Output of a DFT surrogate for known or invented materials (not calculations):

formula  theory  remark  gate electrode EWF [eV]
Al₃W on a-SiO₂  ML-r²SCAN  a learned potential made the glass; this method failed a lab check  4.00
AuHf on a-ZrO₂  ML-r²SCAN  a learned potential made the glass; this method failed a lab check  3.73
Hf₃Lu on a-ZrO₂  ML-r²SCAN  a learned potential made the glass; this method failed a lab check  3.63
Al3Ni on amorphous Al2O3 with 2 O/nm² between them  ML-r²SCAN  a learned potential made the glass; this method failed a lab check  3.65